Surrogate-model predictions

trigonal Ge₂Sb₂Te₅ (0001)/rhombohedral KNdS₂ (0001) by estimated r²SCAN+rVV10 → separation work 0.27 J/m^2